PtSn$_{2}$/GaAs (001) Schottky contact; ML-r2SCAN with HSE06 band edges (remark: this method failed a lab check); Φ$_{Bn}$ 0.75 eV
Ni$_{2}$B/InGaAs$_{2}$ (110) Schottky contact; ML-r2SCAN with HSE06 band edges (remark: this method failed a lab check); Φ$_{Bn}$ -0.13 eV
Ho/β-Ga$_{2}$O$_{3}$ ($\bar{2}$01) Schottky contact; ML-r2SCAN with HSE06 band edges (remark: this method failed a lab check; 4f levels left out); Φ$_{Bn}$ -0.16 eV
ScCu$_{2}$Ga/GaAs (001) Schottky contact; ML-r2SCAN with HSE06 band edges (remark: this method failed a lab check); Φ$_{Bn}$ 0.29 eV